# A fitted model's guesses (not first-principles results)

When TiAlRuSb in F-43m is calculated with ML-HSE06, the estimated electronic band gap E_g with SOC included is 0.39 eV.